Approximate values from a learned model for real and hypothetical materials (not simulated directly).

an ML model of a dielectric-dependent hybrid + SOC predicts that a β-In0.5Al1.5O3/β-Ga0.75Al1.25O3 heterostructure, coherently strained to (−201)-oriented β-Ga2O3 (remark: this method failed a lab check) has a CBO (second layer relative to the first layer) of 0.02 eV. an ML model of a dielectric-dependent hybrid + SOC predicts that a LaSc0.25Ga0.75O3/Ag0.5K0.5NbO3 heterostructure, coherently strained to (001)-oriented K0.5Ag0.5TaO3 (remark: this method failed a lab check) has a CBO (second layer relative to the first layer) of -3.35 eV. an ML model of a dielectric-dependent hybrid + SOC gives a SrSn0.5Hf0.5O3/BaTi0.25Hf0.75O3 heterostructure, coherently strained to (001)-oriented BaSnO3 (remark: this method failed a lab check) a CBO (second layer relative to the first layer) of -1.78 eV. an ML model of a dielectric-dependent hybrid + SOC predicts that a CaSnO3/YIn0.5Ga0.5O3 heterostructure, coherently strained to (001)-oriented KNbO3 (remark: this method failed a lab check) has a CBO (second layer relative to the first layer) of 1.20 eV. an ML model of a dielectric-dependent hybrid + SOC predicts that PbSn0.75Ti0.25O3/BaSn0.5Ge0.5O3 on NdScO3(001) (remark: this method failed a lab check) has a CBO (second layer relative to the first layer) of -2.19 eV. an ML model of a dielectric-dependent hybrid + SOC predicts that a β-Al1.25In0.25Ga0.5O3/β-Ga0.75Al1.25O3 heterostructure, coherently strained to (010)-oriented β-Al1.25In0.25Ga0.5O3 (remark: this method failed a lab check) has a CBO (second layer relative to the first layer) of 0.60 eV. an ML model of a dielectric-dependent hybrid + SOC predicts that a PbSnO3/BiLuO3 heterostructure, coherently strained to (001)-oriented Ba0.5Pb0.5ZrO3 (remark: this method failed a lab check) has a CBO (second layer relative to the first layer) of 1.08 eV. an ML model of a dielectric-dependent hybrid + SOC gives a β-Ga0.5Al1.5O3/β-Ga1.25Al0.75O3 heterostructure, coherently strained to (010)-oriented β-Al0.5Ga1.5O3 (remark: this method failed a lab check) a CBO (second layer relative to the first layer) of -0.72 eV. an ML model of a dielectric-dependent hybrid + SOC predicts that a KTaO3/AgNbO3 heterostructure, coherently strained to (001)-oriented BiScO3 (remark: this method failed a lab check) has a CBO (second layer relative to the first layer) of -0.66 eV. an ML model of a dielectric-dependent hybrid + SOC gives a KSb0.5Nb0.5O3/LaScO3 heterostructure, coherently strained to (001)-oriented SrSn0.75Ti0.25O3 (remark: this method failed a lab check) a CBO (second layer relative to the first layer) of 2.09 eV. an ML model of a dielectric-dependent hybrid + SOC gives a KSb0.75Nb0.25O3/SrSn0.75Hf0.25O3 heterostructure, coherently strained to (001)-oriented SrTiO3 (remark: this method failed a lab check) a CBO (second layer relative to the first layer) of 2.27 eV. an ML model of a dielectric-dependent hybrid + SOC gives β-Al0.75In0.5Ga0.75O3/β-AlIn0.25Ga0.75O3 on β-Ga2O3(010) (remark: this method failed a lab check) a CBO (second layer relative to the first layer) of 0.67 eV. an ML model of a dielectric-dependent hybrid + SOC predicts that a Ba0.5Pb0.5Zr0.25Ti0.75O3/KNbO3 heterostructure, coherently strained to (001)-oriented SrTiO3 (remark: this method failed a lab check) has a CBO (second layer relative to the first layer) of -0.48 eV. an ML model of a dielectric-dependent hybrid + SOC gives a β-Al0.5In0.25Ga1.25O3/β-In0.5Al1.5O3 heterostructure, coherently strained to (001)-oriented β-Ga2O3 (remark: this method failed a lab check) a CBO (second layer relative to the first layer) of 0.60 eV. an ML model of a dielectric-dependent hybrid + SOC predicts that a β-Al0.75In0.5Ga0.75O3/β-Ga0.75Al1.25O3 heterostructure, coherently strained to (−201)-oriented β-Al0.75In0.5Ga0.75O3 (remark: this method failed a lab check) has a CBO (second layer relative to the first layer) of 0.64 eV. an ML model of a dielectric-dependent hybrid + SOC gives a β-Ga1.25Al0.75O3/β-In0.5Al0.5GaO3 heterostructure, coherently strained to (010)-oriented β-Al0.5In0.25Ga1.25O3 (remark: this method failed a lab check) a CBO (second layer relative to the first layer) of -0.84 eV.